MnNiCuIn in F-43m by ML-DFT (r2SCAN) => incompressibility 131 GPa
TiPtSi in F-43m by ML-HSEsol => static εr 20.0
Cu2Ni5Zr in Immm, No. 71 by ML-DFT (r2SCAN) => incompressibility 187 GPa
amorphous Ti40Ni30Si30 oxide by ML-r2SCAN+rVV10 (remark: a learned potential made the glass) => Young's modulus E 92 GPa
InPd2S3 in P-3m1 by ML-DFT (r2SCAN) => ΔEf -0.48 eV atom⁻¹
Au6Pd12Ni4Cu3Co2 in Cm, No. 8 by ML-DFT (r2SCAN) => shear modulus G 50 GPa
RuNb5Ti2Mg7Y3 in P3m1, No. 156 by ML-DFT (r2SCAN) => ΔEf -0.01 eV atom⁻¹
AgBaS3 in P2_1/c, No. 14, neutral silver vacancy (VAg), in the silver-rich limit by ML-DFT (r2SCAN) => defect formation enthalpy ΔHf 0.57 eV
Zr3MoN6 in Ia-3 by ML-HSE06 with spin-orbit coupling where it matters, averaged at 300 K, over all directions => HSE06 mean hole effective mass mh* 0.81 m_0
Pt7Zn10Al3Ti3 in P-62m, No. 189 by ML-DFT (r2SCAN) => ΔEf -0.63 eV atom⁻¹
Pt4NiFe5 in Pmmm, No. 47 by ML-hybrid DFT (HSE06) => estimated electronic band gap 0.00 eV
K16Mg7AgSn4Pb4 in Cm by ML-DFT (r2SCAN) => optical permittivity ε_opt 10.4